ML estimates for real and hypothetical materials.

At the ML-r2SCAN+rVV10 with HSE06 band edges level, P21/c NdPO4(001) on Fm-3m Rb2O(110) (remark: 4f levels left out) shows a valence offset (film less substrate) of -3.1 eV.
At the ML-r2SCAN+rVV10 with HSE06 band edges level, P4/nmm SrHBr(001) on P-3m1 La2O3(0001) shows a valence offset (film less substrate) of -0.4 eV.